Machine-learning estimates, not calculations

{"formula": "monoclinic niobium diarsenide (10-1) with a tetragonal CoPt(001) overlayer", "xc": "estimated r2SCAN+rVV10", "work per unit area to separate the interface into two free surfaces [J m-2]": 3.03}
{"formula": "half-Heusler ZrCoBi(100) with a marcasite-type nickel diantimonide (101) overlayer", "xc": "estimated r2SCAN+rVV10", "remark": "this method failed a lab check: work of separation", "work per unit area to separate the interface into two free surfaces [J m-2]": 1.99}